ML estimates for materials that may not exist:

Calculations on a N$_{O}$ center in triclinic Na$_{4}$GeO$_{4}$ [P$\bar{1}$] (at the allowed chemical potentials that minimize its formation energy) with ML-r²SCAN with HSE06 band edges (remark: further charges may be stable) yield a formation energy with Fermi level in mid gap of 1.9 eV.

Calculations on a Ba$_{i}$ center in orthorhombic BaKPS$_{4}$ [Pnma] (at the allowed chemical potentials that minimize its formation energy) with ML-r²SCAN+rVV10 with HSE06 band edges (remark: further charges may be stable) yield a formation energy with Fermi level in mid gap of 3.5 eV.

Calculations on a H$_{i}$ center in orthorhombic ordered Hf$_{0.5}$Ti$_{0.5}$O$_{2}$ [Pca2$_{1}$] with an ML model of the study of a defect (r²SCAN, against HSE06's band edges, with one trapped carrier's self-interaction removed) (remark: further charges may be stable) yield a defect's formation energy in mid-gap, under the growth that favours it of 0.2 eV.

Calculations on a Mn$_{P}$ center in tetragonal ZnLaPO [P4/nmm] (at the allowed chemical potentials that minimize its formation energy) with ML-r²SCAN with HSE06 band edges (remark: further charges may be stable) yield a formation energy with Fermi level in mid gap of 1.2 eV.

With an ML model of the study of a defect (r²SCAN, against HSE06's band edges), we obtain for a Be$_{Si}$ center in monoclinic KSi$_{2}$P$_{3}$ [C2/c] (remark: further charges may be stable) a defect's formation energy in mid-gap, under the growth that favours it of 1.3 eV.

With ML-r²SCAN with HSE06 band edges, we obtain for a Sn$_{As}$ center in clinosafflorite (CoAs$_{2}$) (at the allowed chemical potentials that minimize its formation energy) (remark: further charges may be stable) a formation energy with Fermi level in mid gap of 0.7 eV.

Calculations on Hf vacancy in LiHfON [C2/c] (in the growth that favours it most) with ML-r²SCAN with HSE06 band edges (remark: further charges may be stable) yield a formation energy with Fermi level in mid gap of 5.5 eV.

With ML-r²SCAN+rVV10 with HSE06 band edges, we obtain for a B$_{i}$ center in trigonal HfS$_{2}$ [P$\bar{3}$m1] (at the allowed chemical potentials that minimize its formation energy) (remark: further charges may be stable) a formation energy with Fermi level in mid gap of 0.8 eV.

Calculations on Sb on Ge's site in Ca2Ge7O16 [P-4b2] (in the growth that favours it most) with ML-r²SCAN with HSE06 band edges (remark: further charges may be stable) yield a formation energy with Fermi level in mid gap of 0.0 eV.

Calculations on a C$_{P}$ center in tetragonal CdZnSi$_{2}$P$_{4}$ [I$\bar{4}$] (at the allowed chemical potentials that minimize its formation energy) with ML-r²SCAN with HSE06 band edges (remark: further charges may be stable) yield a formation energy with Fermi level in mid gap of 1.8 eV.

With ML-r²SCAN+rVV10 with HSE06 band edges, we obtain for Cu on Cd's site in Cd3Se2S [Cc] (in the growth that favours it most) (remark: further charges may be stable) a formation energy with Fermi level in mid gap of 0.6 eV.

Calculations on S vacancy in LaAlSi2S6 [R3] (in the growth that favours it most) with ML-r²SCAN with HSE06 band edges (remark: further charges may be stable) yield a formation energy with Fermi level in mid gap of 1.6 eV.

Calculations on a H$_{i}$ center in tetragonal ZnBeSi$_{2}$As$_{4}$ [I$\bar{4}$] (at the allowed chemical potentials that minimize its formation energy) with ML-r²SCAN with HSE06 band edges (remark: further charges may be stable) yield a formation energy with Fermi level in mid gap of 2.0 eV.

With ML-r²SCAN with HSE06 band edges, we obtain for a Be$_{B}$ center in orthorhombic Na$_{2}$KBO$_{3}$ [Pmmn] (at the allowed chemical potentials that minimize its formation energy) (remark: further charges may be stable) a formation energy with Fermi level in mid gap of 0.0 eV.

With an ML model of the study of a defect (r²SCAN, against HSE06's band edges), we obtain for the Be interstitial (Be(i)) in LaScIn10N12 [Ibam] (remark: further charges may be stable) a defect's formation energy in mid-gap, under the growth that favours it of 0.0 eV.